Approximate values from a learned model for known or invented materials

At the ML-r2SCAN+rVV10 with HSE06 band edges level, a RbCl(100) [Fm3̄m]/Ta₃I₇(001) [Cmce] junction shows a valence offset (film less substrate) of -1.49 eV. At the ML-r2SCAN level, lithium nitridovanadate (P4̄3m) shows an electronic permittivity by r2SCAN of 4.89. According to ML-HSE06, a Cl_Se center in ScSe₂ (scandium selenide) (C2/m) (remark: further charges may be stable) has a transition level above valence band (0/-1) of 0.92 eV. According to ML-r2SCAN, the (130) surface of Ba2PbBiO6 (C2/m) has a surface energy of 0.70 J/m2. According to ML-r2SCAN on a learned potential's paths, rhodium vacancy migration in Ca₂Rh₅Ge (calcium rhodium germanide) (Pbam) (path: the easiest) has a migration barrier of 1.51 eV. According to ML-r2SCAN+rVV10, a (111)-oriented surface of tin ditelluride (Pa3̄) has a surface energy of 0.24 J/m2. At the ML-r2SCAN level, C₁₅H₂₀N₂O₃ (Cc) shows a hole mass of 12.6 m_e. According to ML-r2SCAN+rVV10, a two-layer Bi₂S₂O slab (remark: this method failed a lab check) has a work of separation of 0.351 J/m².